# Output of a DFT surrogate for known or invented materials (not simulated directly)

At the ML-r2SCAN+U level, K₄P₇O₂₄ (space group P1̄) shows a net magnetic moment μ of 0.04 Bohr magnetons per atom.
According to ML-r2SCAN, Au₄Pd₇ZnMg₂₄Sr (space group P1) has an ε_2^inter(3 eV) of 6.1.
According to ML-r2SCAN, NbNiF₇ (space group P2₁/m) has a formation energy per atom including spin-orbit coupling of -3.0 eV atom⁻¹.
According to ML-r2SCAN, Pb₃InHf₅ (space group Ama2) has a real part of the relative permittivity at 633 nm of 5.
At the ML-r2SCAN level, Pd₃Ag₂In₂Ca (space group Amm2) shows a 33 component of the elastic stiffness tensor in Voigt notation of 126 GPa.
According to ML-r2SCAN, PdSeS (space group P213) has a net magnetic moment μ of 0.00 Bohr magnetons per atom.
According to ML-r2SCAN, AuCu₄Gd (space group F4̄3m) has an unscreened Drude plasma frequency ħω_p of 3.5 eV.
At the ML-r2SCAN level, CrZn₃N₄ (space group I4̄2m) shows an unsigned hydrostatic piezo coefficient d_h of 0.1 pC/N.
According to ML-r2SCAN, Y3Nb2In9O24 (space group R3m) has a Poisson coefficient of 0.34.
At the ML-r2SCAN level, Ba2ScGa2 (space group C2/m) shows a spectral reflectance R(λ) at 550 nm of 49 %.
At the ML-r2SCAN level, Sn₁₁Cu₂Th₃S₁₉ (space group I4/mmm) shows an ε_2^inter(1.25 eV) of 5.2.
At the ML-r2SCAN level, In₈NiY₂ (space group P4/mmm) shows a 66 component of the elastic stiffness tensor in Voigt notation of 32 GPa.